Machine-learning estimates, not calculations

| Formula | Case | Theory | Result |
|---|---|---|---|
| α-Al2O3 | mobile interstitial Br in the +3 charge state | surrogate r2SCAN | kinetic barrier to long-range diffusion 2.73 eV |
| zinc-blende GaP | Lu interstitial with charge +1 | estimated HSE06 | rate-limiting migration barrier 1.58 eV |